HfN/diamond (111) metal-semiconductor junction
functional: ML-r2SCAN with HSE06 band edges
remark: this method failed a lab check
ΦBn: 4.41 eV

ZrSi2/AlN (10-10) metal-semiconductor junction
functional: ML-r2SCAN with HSE06 band edges
remark: this method failed a lab check
ΦBn: 2.34 eV

Ir (Fm-3m), dilute Ru solute
functional: ML-r²SCAN
impurity solution energy relative to its pure element: -0.16 eV

SnGeTeSe (#26)
functional: ML-optB86b-vdW
estimated E_gap: 0.28 eV

a-(SiO2)0.829(CaO)0.135(Al2O3)0.036
functional: ML-r2SCAN with HSE06's shift
remark: a learned potential made the glass; this method failed a lab check
estimated optical band gap Eg from the Tauc plot: 7.02 eV

Al2GeO5(010) slab (#2)
functional: ML-r2SCAN+rVV10
valence band maximum below the vacuum level: 7.50 eV

C12H12CuN4O4 (C2/c)
functional: ML-r2SCAN+rVV10
estimated E_gap: 1.77 eV

Na5Sn2Se5 (P-1), (110) surface
functional: ML-r2SCAN+rVV10
valence band maximum below the vacuum level: 4.42 eV

Mg (magnesium) (#229), dilute Ru solute
functional: ML-r²SCAN
impurity solution energy relative to its pure element: 0.14 eV

tetragonal CuAl2 (101)/cubic ZnTe (110)
functional: ML-r2SCAN+rVV10 with HSE06 band edges
remark: this method failed a lab check
ΦBn: 1.06 eV

LaBO3 (R-3c), (10-11) surface, from the bulk band edges
functional: ML-HSE
valence band maximum below the vacuum level: 6.19 eV

a-Fe37Ge29Te14Se20
functional: ML-r2SCAN+rVV10
remark: a learned potential made the glass
formation energy: 0.00 eV per atom

ordered Zn0.75Mg0.25Te (#121), Mg and Zn on each other's sites, charge: 0
functional: ML-r2SCAN+rVV10
formation energy of a close antisite pair: -0.02 eV

Co30Fe30Ta10B30 metallic glass (at.%)
functional: ML-r²SCAN
remark: a learned potential made the glass
formation energy: -0.06 eV per atom

BL LuBr3
functional: ML-r2SCAN+rVV10
remark: this method failed a lab check
work of adhesion (Wad): 0.180 J m-2

ZnNiCr4S8(210) slab (#216)
functional: ML-r²SCAN
valence band maximum below the vacuum level: 5.48 eV